Machine-learning estimates for real and hypothetical materials (not first-principles results)

Task: estimate the ML-HSE06 result for Mg on Ag's site in Mg7ZnIn3Ag3S14 (C2) (remark: further charges may be stable).
Answer: (+/0) donor level above the valence band 2.74 eV

Q: What does ML-r2SCAN+rVV10 and PBEsol+U give for BaCo2Se3 (Pm, monoclinic)?
A: The low-frequency dielectric constant is 19.7.

Task: estimate the ML-HSE06 result for amorphous Ge14S64Te22 (remark: a learned potential made the glass).
Answer: predicted band gap Eg excluding band-tail states 2.16 eV

Q: What does ML-r2SCAN+rVV10 give for Sr2SbCl (I4_1/amd, tetragonal)?
A: The conduction-band effective mass is 0.37 m₀.

Q: What does ML-r2SCAN with HSE06 band edges give for SiGe(001) contacted by Zr2Rh (remark: this method failed a lab check)?
A: The φBn is 0.48 eV.

Q: What does ML-r²SCAN give for Rb3SrBiZrTe3 (P2_1/c, monoclinic) (temperature: 300)?
A: The directionally averaged lattice thermal conductivity κl at room temperature for a monoisotopic composition (Peierls–Boltzmann equation, r2SCAN) is 0.295 W m-1 K-1.

Task: estimate the ML-r2SCAN+rVV10 result for Pd(111) on TaSi2(0001) (C40 structure) (remark: this method failed a lab check).
Answer: work of separation W_sep 4.90 J m-2

Q: What does ML-r²SCAN give for NaZn2Al4 (Cmmm, orthorhombic)?
A: The modulus of rigidity (G) is 27.4 GPa.

Task: estimate the ML-r2SCAN+rVV10 result for Si2C3H6Cl4 (P-1).
Answer: conduction-band effective mass 1.14 m₀

Q: What does ML-r2SCAN+rVV10 give for BaTl2Sb (P4mm, tetragonal)?
A: The average linear thermal expansivity at room temperature is 21.0 ppm/K.

Q: What does ML-r2SCAN+rVV10 give for a TiAl(101)/HfSi(111) stack (remark: this method failed a lab check)?
A: The work of separation W_sep is 3.20 J m-2.

Task: estimate the ML-r²SCAN result for a neutral N vacancy in Li7ScHf2N6 (P-31m) (N-rich).
Answer: E_form 4.62 eV

Task: estimate the ML-r2SCAN with HSE06 band edges result for lanthanum incorporated on the yttrium sublattice (La_Y) in YPO4 (I4_1/amd, tetragonal) (in the growth that favours it most) (remark: further charges may be stable).
Answer: defect formation energy at mid-gap 0.52 eV

Q: What does ML-HSE06 give for TiO(MoO4)·H2O (100) (P2_12_12_1, orthorhombic) (from the bulk band edges)?
A: The E_vac − E_VBM is 8.84 eV.

Task: estimate the ML-r2SCAN+rVV10 with HSE06 band edges result for a CoGe(001) contact on NaMgAs(001) (remark: this method failed a lab check).
Answer: φBn 0.52 eV

Q: What does ML-r2SCAN+rVV10 give for melt-quenched amorphous Al2O3-La2O3-SrO (molar ratio 62.7:19.1:18.2) (remark: a learned potential made the glass)?
A: The Young's modulus E is 102 GPa.

Task: estimate the ML-r²SCAN result for Gd4Ga2Fe6Te5 (11-24) (P-6c2, hexagonal).
Answer: work function φ 3.64 eV

Q: What does ML-r2SCAN with HSE06 band edges give for P on Si's site in Al4SiC4 (P63mc) (in the growth that favours it most) (remark: further charges may be stable)?
A: The defect formation energy at mid-gap is 1.32 eV.

Task: estimate the ML-r2SCAN+U result for Fe31O48 (R3) (remark: without LO-TO splitting).
Answer: maximum zone-center phonon frequency (no LO-TO splitting) 689 1/cm

Q: What does ML-r2SCAN+rVV10 give for amorphous Si54La41Zn5 oxide (remark: a learned potential made the glass)?
A: The formation energy per atom is -3.31 eV per atom.

Q: What does ML-RPBE give for Ti3Sn (110) (I-4, tetragonal)?
A: The DFT-RPBE adsorption energy E_ads of H is -1.01 eV.

Q: What does ML-r2SCAN+rVV10 give for InP(100) with a LaS(100) overlayer (remark: this method failed a lab check)?
A: The work of separation W_sep is 1.45 J m-2.

Q: What does ML-HSE06 give for calcium incorporated on the cadmium sublattice (Ca_Cd) in Cd2Si2AsP3 (C2, monoclinic) (remark: further charges may be stable)?
A: The (0/−) acceptor level above the valence band is 2.17 eV.

Q: What does ML-r²SCAN give for Au3Ni on amorphous Al2O3 (remark: a learned potential made the glass)?
A: The unrelaxed work of separation is 0.70 J m-2.